Formula & Space group & Case & Functional & Remark & Result \\
\hline
WMoS4 & Amm2 & interstitial H (H_i) & ML-r2SCAN+rVV10 with HSE06 band edges & further charges may be stable & transition level above valence band (0/-1) 1.25 eV \\
Si0.71875Ge0.28125/Ge on Si(110) & - & - & ML-HSE06+SOC & this method failed a lab check & hole barrier from the first layer into the second -0.79 eV \\
amorphous Mg0.6B0.4O2.3 on 3C-SiC & - & - & ML-r2SCAN with hybrid band edges & a learned potential made the glass; this method failed a lab check & electron barrier 3.23 eV \\
PbTc(PO4)2 & Pm & - & ML-HSE06 & - & predicted band gap 3.40 eV \\
R-3m CuGaO2(01-12)/F-43m BeTe(100) junction & - & - & ML-r2SCAN+rVV10 with HSE06 band edges & - & valence offset (film less substrate) -1.46 eV \\
glassy 94.4SiO$_{2}$·4.1TiO$_{2}$·1.5Y$_{2}$O$_{3}$ & - & - & ML-HSE06 & a learned potential made the glass & predicted gap with tail states 5.55 eV \\
film of crystalline Tc3NbC4 on ZrO2 & - & - & ML-r2SCAN & a learned potential made the glass; this method failed a lab check & effective work function 4.21 eV \\
C8H9NO3 & P21 & - & ML-r2SCAN & - & electronic permittivity 2.76 \\
BaAgErTe3 & P21/m & - & ML-HSE06 & - & electronic permittivity 7.24 \\
Si(110)/V2AlC interface & - & - & ML-r2SCAN & - & interface energy 0.45 J/m² \\
InCaFeF7 (12-1) & P21/c & - & ML-r2SCAN+U & - & ionization potential 5.47 eV \\
Na4BiSbCl12 & I41/amd & - & ML-r2SCAN+rVV10 & - & shear modulus 9.1 GPa \\
Sr3Al2As4 & C2/c & antisite Sr on the Al sublattice (SrAl) & ML-HSE06 & further charges may be stable & transition level above valence band (0/-1) 0.18 eV \\
Gd2Sc6Nb3Cu9Sb3P7 & C2 & - & ML-r2SCAN & - & formation energy -0.91 eV/atom \\
SrHfGe2O7 & C2 & - & ML-HSE06 with spin-orbit coupling where it matters, over all directions & - & electron effective mass 0.44 m_e \\
Si3Ge/Zr0.8Si0.2O1.2 interface & - & - & ML-r2SCAN with hybrid band edges & a learned potential made the glass; this method failed a lab check & electron barrier 1.54 eV \\
GaSb/GaAs0.5Sb0.5 heterostructure (substrate: InP(001)) & - & - & ML-HSE06+SOC & this method failed a lab check & electron barrier from the first layer into the second -0.39 eV \\
SrIrO3 & C2/m & neutral Ir-site vacancy (VIr), Ir-rich conditions & ML-r2SCAN & - & formation energy 0.88 eV \\
Mg2IrSn & P63/mmc & - & ML-r2SCAN & - & plasma frequency 4.90 eV \\
K2PbBr4 & Cm & - & ML-HSE06 with spin-orbit coupling where it matters, averaged at 300 K, over all directions & - & mean hole mass in HSE06 1.15 mₑ \\
Rb2USe3S & Immm & - & ML-r2SCAN & - & electron effective mass 2.69 m_e \\
amorphous GeOxNy (O:N = 95:5) & - & - & ML-r2SCAN & a learned potential made the glass & formation energy -2.01 eV/atom \\
Mg3N2H4 & P32 & - & ML-r2SCAN & - & predicted band gap 2.88 eV \\
Ir & Fm-3m & dilute Fe solute & ML-r2SCAN & - & heat of solution from its element -0.38 eV \\